Machine-learning estimates, not calculations

formula, space group, case, method, result
o-hafnium oxide, "Pca21, no. 29", complex of N at the O position and a vacancy on the Hf sublattice (N_O–V_Hf), estimated DFT-HSE06, binding energy of the complex for EF at the CBM (positive means attraction) -0.75 eV
diamond cubic silicon, -, complex of the Cl interstitial and the Na interstitial (Cl_i–Na_i), ML-predicted DFT-HSE06, binding energy of the complex for Cl_i× + Na_i• -> (Cl_i–Na_i)• (positive means attraction) 0.31 eV
rutile SnO2, P42/mnm, Ca on Sn's site next to Mg on Sn's site, surrogate DFT-HSE06, binding energy of the complex for Ca_Sn× + Mg_Sn• -> (Ca_Sn–Mg_Sn)• (positive means attraction) 1.64 eV
sinoite (disilicon dinitride oxide), -, complex of an O-on-N antisite and Ta at the Si position (O_N–Ta_Si), surrogate DFT-HSE06, binding energy of the complex for O_N× + Ta_Si× -> (O_N–Ta_Si)× (positive means attraction) 2.38 eV
wurtzite gallium nitride, "P63mc, no. 186", complex of Zr at the Ga position and the Co interstitial (Zr_Ga–Co_i), estimated DFT-HSE06, binding energy of the complex for EF at the CBM (positive means attraction) -0.08 eV
wurtzite aluminum nitride, "P63mc, no. 186", complex of P at the N position and the Cr interstitial (P_N–Cr_i), ML-predicted DFT-HSE06, binding energy of the complex for P_N× + Cr_i• -> (P_N–Cr_i)• (positive means attraction) 0.42 eV
α-alumina, "R-3c, no. 167", complex of Ga at the Al position and the Cr interstitial (Ga_Al–Cr_i), estimated DFT-HSE06, binding energy of the complex for neutral pair from neutral constituents (positive means attraction) 0.35 eV
alpha-quartz SiO2, P3221, P on Si's site next to interstitial Be, surrogate DFT-HSE06, binding energy of the complex for P_Si• + Be_i× -> (P_Si–Be_i)• (positive means attraction) 2.22 eV
h-BN, P63/mmc, Ge on B's site next to P on B's site, estimated DFT-HSE06, binding energy of the complex for EF at the VBM (positive means attraction) -1.89 eV
beta-Ga2O3, C2/m, Se on O's site next to interstitial Li, surrogate DFT-HSE06, binding energy of the complex for EF at midgap (positive means attraction) 0.07 eV
2H-tungsten disulfide, -, complex of Ag at the W position and Hf at the W position (Ag_W–Hf_W), surrogate DFT-HSE06, binding energy of the complex for Ag_W× + Hf_W′ -> (Ag_W–Hf_W)′ (positive means attraction) 0.69 eV
HfZrO4, Pc, "Re on Zr's site next to Zn on Zr's site, an ordered alloy", ML-predicted DFT-HSE06, binding energy of the complex for Fermi level at the host's own trapped hole's level (positive means attraction) 0.17 eV